# Output of a DFT surrogate for materials that may not exist (not simulated directly)

Crystal  Method  Interface energy per unit area [J/m2]
ZnO (0001) covered by HfSi2  ML-r2SCAN  -3.14
InP (001) covered by Re3B  ML-r2SCAN  1.38
Y3Au2 on Si(001), with segregated Au  ML-r2SCAN  -0.51
3C-SiC (001) covered by RhBi  ML-r2SCAN  1.03